These calculated values have been blurred a little, so none is exact

The N-Li pair (N$_\text{O}$–Li$_\text{i}$) in baddeleyite-type hafnia was studied in approximate hybrid DFT (HSE06), where its binding energy (positive if they attract) (N_O(-1) + Li_i(+1) → N_O–Li_i(0)) equals 0.48 eV.